Neither calculated nor measured, every value below is a machine-learned model's estimate of what the named method would find. Some random noise has been added.

The short answer is that the ML-predicted HSE06 pair binding energy (energy of the isolated neutral defects minus that of the neutral pair) for an interstitial Ni atom immediately neighbouring one Ba atom in place of a host Ge atom in germanium is about 1.5 eV.
For S on a host lattice site with Ru on a host lattice site as its nearest neighbour in Ge (Fd-3m), the ML-predicted HSE06 pair binding energy (neutral charge states, negative if unbound) is 1.88 eV.
System: a defect pair in silicon with a single Sc interstitial next to the Al_i defect; functional: ML-predicted HSE06; binding energy (neutral pair relative to its separate neutral parts, positive if bound): about 1.7 eV.
The short answer is that the ML-predicted HSE06 pair binding energy (energy of the isolated neutral defects minus that of the neutral pair) for a single Sn atom replacing Ge with the W_i defect as its nearest neighbour in SiGe (F-43m) is about 0.11 eV.
Applied to the W_i defect as a nearest neighbour of one Pd atom in place of a host Ge atom in Ge (Fd-3m), ML-predicted HSE06 gives the pair binding energy (neutral charge states, negative if unbound) as 1.89 eV.
We consider Ti occupying one Ge site immediately neighbouring the Pt interstitial in Ge (Fd-3m) (remark: all defects neutral), for which the ML-predicted HSE06 defect-defect binding energy is 1.8 eV.
Result for the nearest-neighbour configuration of the Cr_Si substitutional defect and the Na interstitial in silicon, ML-predicted HSE06 level, binding energy (drop in energy from two distant neutral defects to one neutral pair): 2.2 eV.
